At the ML-r2SCAN+rVV10 level, a two-layer Pt2SbTe2 slab (remark: this method failed a lab check) shows a work of adhesion of 0.56 J/m^2. At the ML-r²SCAN level, SiTh7O16 (space group Fm-3m) (remark: without LO-TO splitting) shows a maximum zone-center phonon frequency (no LO-TO splitting) of 713 cm^-1. According to ML-r2SCAN+rVV10, a Ru(0001)/TaN-terminated Ta2N(10−11) (ε-Fe2N type) stack (remark: this method failed a lab check) has an interfacial work of separation of 3.7 J/m^2. At the ML-r²SCAN level, crystalline OsW on an amorphous Al2O3 substrate (remark: a learned potential made the glass) shows an unrelaxed work of adhesion of 2.4 J/m^2. At the ML-r²SCAN level, K5Ta2SeO8F3 (space group P21/c) shows an estimated electronic band gap of 4.4 eV. According to ML-r2SCAN+rVV10, tetragonal Si3O4N2H2(110) (space group #121) has a surface energy per unit area of 1.5 J/m^2. At the ML-r²SCAN level, rhombohedral Y2MgGeO6 (space group #148) shows a r2SCAN electronic dielectric constant of 4.0. According to ML-r2SCAN+U, the interchange of one V atom and one Te atom in trigonal LaVTeO6 (space group #163) (charge: 0) has a formation energy of a close antisite pair of 1.1 eV. At the ML-r2SCAN+rVV10 with HSE06 band edges level, Cmcm ScSi(010) on P4/nmm AgLaOS(102) (remark: this method failed a lab check) shows an n-SBH of 0.3 eV. At the ML-r2SCAN+rVV10 with HSE06 band edges level, WS2(0001)/Te2SO7(010) shows a valence band discontinuity ΔEv (positive if higher in WS2) of 4.0 eV. According to ML-r2SCAN+rVV10 with HSE06 band edges, a Pb(001)/Li2SiO3(100) (lithium metasilicate type) stack has an n-SBH of 3.7 eV. At the ML-r²SCAN level, monoclinic Mg5In2Ni2Cl4O8 (space group #14) (remark: without LO-TO splitting) shows a maximum zone-center phonon frequency (no LO-TO splitting) of 641 cm^-1. According to an ML model of a dielectric-dependent hybrid + SOC, the KNbO3/BaSn0.25Ge0.75O3 heterojunction, coherently strained to (001)-oriented BaHf0.25Ti0.75O3 (remark: this method failed a lab check) has a valence band discontinuity ΔEv (positive if higher in KNbO3) of 0.0 eV. According to ML-r²SCAN, amorphous Si91Mg9 oxynitride with 32% N (remark: a learned potential made the glass) has an estimated E_gap (incl. tail states) of 3.7 eV. At the ML-r2SCAN with HSE06 band edges level, Vac_Pb in orthorhombic ZnPb2O5 (space group #63) (remark: further charges may be stable) shows an ε(0/1-) − Ev of 1.1 eV. At the ML-r²SCAN level, Vac_Hf (q = 0) in monoclinic PbHfGeO5 (space group #15) (at the Hf-rich extreme) shows a defect formation energy of 15.2 eV. According to ML-HSE06 on a learned potential's paths, interstitial barium diffusion in orthorhombic Ba5NbN5 (space group #57) (ion charge: 2, path: the easiest) has a migration barrier of 0.3 eV. At the ML-r2SCAN+rVV10 level, amorphous Si51N25C11H13 at 2.535 g/cm³ (remark: a learned potential made the glass) shows a ΔEf of -0.3 eV atom⁻¹. At the ML-r²SCAN level, amorphous Te-Se-Ge (48 at.% Se and 3 at.% Ge, balance Te) (remark: a learned potential made the glass) shows a static k value of 23. According to ML-r²SCAN, NbTi on an amorphous HfSiO4 substrate (remark: a learned potential made the glass; this method failed a lab check) has an EWF of 4.0 eV. According to ML-r2SCAN+U, MoO(SbO4) (space group P4/n) has a ΔEf of -1.7 eV atom⁻¹. According to an ML model of a dielectric-dependent hybrid + SOC, the β-Al1.25In0.25Ga0.5O3/β-Al1.5In0.5O3 heterojunction, coherently strained to (010)-oriented β-Ga2O3 (remark: this method failed a lab check) has a conduction band discontinuity ΔEc (positive if higher in β-Al1.5In0.5O3) of 0.1 eV. At the ML-r²SCAN level, Mg2Ga2O5 (space group Pbam) shows an ion-clamped dielectric constant of 3.4. At the ML-r2SCAN+rVV10 with HSE06 band edges level, BaMg2As2(0001)/NdAlO3(10-14) (remark: 4f levels left out) shows a valence band discontinuity ΔEv (positive if higher in BaMg2As2) of 3.5 eV.